- Lu6V4Cr2GaW3 (C2): ML-r²SCAN elastic shear modulus 44 GPa
- TlBr2 (Pnma): ML-r²SCAN+rVV10 electron effective mass m* 1.2 m_e
- Fe2AgSeO5 (P-1): ML-r²SCAN+U electron effective mass m* 1.5 m_e
- TlSrBr2Cl (Cmcm): ML-r²SCAN+rVV10 electron effective mass m* 0.6 m_e
- crystalline Pt3Re on amorphous ZrO2: ML-r²SCAN (remark: a learned potential made the glass) unrelaxed work of adhesion 2.0 J m-2
- germanium channel with a Lu0.7Ta0.3O1.8 dielectric: ML-r²SCAN with hybrid band edges (remark: a learned potential made the glass; this method failed a lab check) electron barrier height 2.6 eV
- CuGaO2 (R-3m), oxygen self-interstitial: ML-r²SCAN with HSE06 band edges (remark: further charges may be stable) ε(+/0) − Ev 0.9 eV
- hafnium oxide covered by AuHf, interfacial oxygen 2 nm⁻²: ML-r²SCAN (remark: a learned potential made the glass) unrelaxed work of adhesion 3.8 J m-2
- Bi (R-3m), Nb in dilute solid solution: ML-r²SCAN+rVV10 impurity solution energy relative to its pure element 2.6 eV
- Sc8TaTe3Se3 (R-3m): ML-r²SCAN predicted E_gap 0.0 eV
- La3YRh4O12 (C2): ML-r²SCAN static εr 21
- crystalline MoN on amorphous SiO2: ML-r²SCAN (remark: a learned potential made the glass; this method failed a lab check) effective workfunction Φ_eff 4.0 eV